Formula  Space group  Method  Cell volume per atom [Å³ per atom]
In2Mo3O8  C2/m  ML-DFT (r2SCAN)  13.2
InZnGeN₃  Pna2₁, no. 33  ML-DFT (r2SCAN)  12.6
Mg₃Ca₃Sr₂  Immm, no. 71  ML-DFT (r2SCAN)  37.5
NpK₂O₂Br₄  C2/m, no. 12  ML-r²SCAN+U  29.7